Estimates, from a fitted model

The ML-estimated electron affinity associated with Mg3WN4 is 0.8 eV.